# Estimates from a network trained on simulations for real and hypothetical materials (not simulated directly)

Task: estimate the ML-r2SCAN result for YOsH5 [Cmcm].
Answer: static dielectric constant ε_0 16.8